Q: What does ML-DFT-r2SCAN give for monoclinic intermetallic Ni2Al3Cu4 [C2/m]?
A: The ρλ figure of merit along the worst transport axis is 11.8 ×10⁻¹⁶ Ω m².